Estimated by a model fitted to DFT

When a complex of C in an interstitial position and Ca substituting for Si (Cᵢ–Ca_Si) in sinoite (disilicon dinitride oxide) is calculated with ML-HSE06 (remark: shallow levels aren't counted), the (+1/0) charge transition level above the VBM is 1.38 eV.